compound, space group, functional, reflectivity (650 nm) [%]
Mg₂Ni₂Ge₅Pd₃Au₄, No. 166, ML-r2SCAN meta-GGA, 61
ZrUN₂, No. 227, ML-r2SCAN meta-GGA, 56